| Crystal | Space group | System | Theory | Remark | Result |
|---|---|---|---|---|---|
| TlNaSbF5 | Cmcm | - | ML-r²SCAN+rVV10 | - | predicted band-gap energy 4.6 eV |
| trigonal Dy2O3 | #164 | Fe dopant on a Dy site | ML-r²SCAN with HSE06 band edges | further charges may be stable; 4f levels left out | E(0/-) - E_VBM 2.9 eV |
| W2C(111)/GdGaO3(110) contact | - | - | ML-r²SCAN+rVV10 with HSE06 band edges | this method failed a lab check; 4f levels left out | n-type Schottky barrier 2.0 eV |
| orthorhombic CeSb2 | #64 | - | ML-r²SCAN | - | plasma frequency ωp 2.4 eV |
| Fd-3m TiW(110) [bcc (110)] on C2/c LuNbO4(110) | - | - | ML-r²SCAN+rVV10 | this method failed a lab check | work of separation per unit area 1.8 J/m2 |
| tetragonal CaEuF2MnSb2Sn | #129 | - | ML-r²SCAN+rVV10 | - | heat of formation -2.0 eV atom⁻¹ |
| orthorhombic GePtSc | #62 | (110) facet | ML-r²SCAN | - | OH adsorption energy (r2SCAN) -1.7 eV |
| Cs2AgHg2Br8 | C2/m | - | ML-r²SCAN+rVV10 | - | predicted band-gap energy 0.4 eV |
| orthorhombic GeO | #62 | vacant O site | ML-DD-RSH-CAM | further charges may be stable | E(0/-) - E_VBM 2.0 eV |
| YIr2 on a 3C-SiC(110) substrate | - | - | ML-r²SCAN with HSE06 band edges | this method failed a lab check | n-type Schottky barrier 0.7 eV |
| monoclinic AgCoS12Zr6 | #10 | neutral vacant S site, S-rich | ML-r²SCAN | - | defect formation energy 3.0 eV |
| tetragonal AgSe2Te | #107 | - | ML-r²SCAN | - | bulk elastic modulus 53 GPa |
| SiO2/HfO2 (amorphous, oxide dipole layer with Ca/Sn = 50/50) | - | - | ML-r²SCAN | a learned potential made the glass; this method failed a lab check; the HfO2 is largely crystalline | ΔVt -0.47 V |
| a-(ZnO)0.57(Ga2O3)0.266(SnO2)0.165 | - | - | ML-r²SCAN | a learned potential made the glass | static k value 13 |
| tetragonal Au2Ba5O8 | #139 | - | ML-r²SCAN | - | conduction-band effective mass 0.7 mₑ |
| orthorhombic F3OV | #19 | - | ML-r²SCAN+rVV10 | - | conduction-band effective mass 12 mₑ |
| tetragonal Al3Pt2Ru | #123 | (110) facet | an ML model of the study of adsorption in HSE06+D4 (starting from r²SCAN+rVV10's structures) | - | E_ads(H) from HSE06+D4 -0.8 eV |
| Hf4Zn2Cu5O13 | P-1 | - | ML-r²SCAN | without LO-TO splitting | highest phonon wavenumber at q = 0 (without LO–TO splitting) 771 cm⁻¹ |
| tetragonal FeOs8 | #139 | - | ML-r²SCAN | - | bulk elastic modulus 362 GPa |
| a-Si0.75Al0.19Y0.06O0.918N0.638 | - | - | ML-r²SCAN+rVV10 | a learned potential made the glass | volumetric mass density 3.0 g/cm³ |
| Sr4Si3IrO12 | P4/m | - | ML-r²SCAN | without LO-TO splitting | highest phonon wavenumber at q = 0 (without LO–TO splitting) 1031 cm⁻¹ |
| Hf5AlN4 | I4/m | - | ML-GGA-PBEsol | - | predicted band-gap energy 0.0 eV |
| monolayer phosphorene on Ru(0001) | - | - | ML-r²SCAN+rVV10 | - | rigid work of separation 3.8 J/m2 |
| AgIn5S8 | F-43m | Pr on Ag's site | ML-HSE | further charges may be stable; 4f levels left out | E(+/0) - E_VBM 0.9 eV |